A fitted model's guesses for real and hypothetical materials

ML-r²SCAN run on silver zinc indium sulfide (AgZn2InS4) in No. 121 finished: high-frequency dielectric constant ε_∞ (r2SCAN) = 6.0
ML-r2SCAN+U and HSE06 run on W3Sn2Ba2S4O24 in No. 15 finished: high-frequency dielectric constant ε_∞ = 3.3
ML-r²SCAN run on Ra2BaGe3O9 in No. 4 finished: high-frequency dielectric constant ε_∞ (r2SCAN) = 3.1
ML-HSE06 run on MoMn2MgBa4O12 in No. 160 finished: high-frequency dielectric constant ε_∞ = 4.5
ML-HSE06, on the structure from r2SCAN+U run on CsPuP2O8 in No. 147 finished: high-frequency dielectric constant ε_∞ = 3.0
ML-HSE06, on the structure from r2SCAN+U run on magnesium iron gallium oxide (Mg2Fe3GaO8) in No. 43 finished: high-frequency dielectric constant ε_∞ = 4.2
ML-HSE06 run on CoAsS in P213 finished: high-frequency dielectric constant ε_∞ = 15
ML-r²SCAN run on Ca3Pu2Cr2Ga4PbO17 in P212121 finished: high-frequency dielectric constant ε_∞ (r2SCAN) = 5.0
ML-r²SCAN run on SrHfUTi2O10 in C2/c finished: high-frequency dielectric constant ε_∞ = 4.5
ML-r²SCAN run on sodium cadmium vanadium oxide (NaCdVO4) in No. 63 finished: high-frequency dielectric constant ε_∞ = 3.7
ML-HSE06 run on GaBAu2Se2S2 in No. 24 finished: high-frequency dielectric constant ε_∞ = 7.2
ML-HSE06 run on Ca4DyO10Al3 in No. 8 finished: high-frequency dielectric constant ε_∞ = 3.1
ML-HSE06 run on Ir2ZnCa2SrO10 in No. 86 finished: high-frequency dielectric constant ε_∞ = 6.6
ML-r²SCAN run on thorium ditelluride in No. 62 finished: high-frequency dielectric constant ε_∞ = 13
ML-r2SCAN and r2SCAN+rVV10 run on C16H16ClNO3 in No. 4 finished: high-frequency dielectric constant ε_∞ = 2.8
ML-r²SCAN run on C3SbN3F8 in C2/c finished: high-frequency dielectric constant ε_∞ (r2SCAN) = 2.1